# Values estimated by a neural network for real and hypothetical materials (not first-principles results)

crystalline Mo3TiN4 electrode on a-SiO2
functional: ML-r²SCAN
remark: a learned potential made the glass
unrelaxed work of separation: 0.82 J/m^2

TlLu electrode on a-ZrO2
functional: ML-r²SCAN
remark: a learned potential made the glass
unrelaxed work of separation: 3.20 J/m^2

Tc3Be on amorphous SiO2
functional: ML-r²SCAN
remark: a learned potential made the glass
unrelaxed work of separation: 1.53 J/m^2

largely disordered Au3Cr electrode on a-Al2O3, with 2 O/nm² at the interface
functional: ML-r²SCAN
remark: a learned potential made the glass
unrelaxed work of separation: 1.77 J/m^2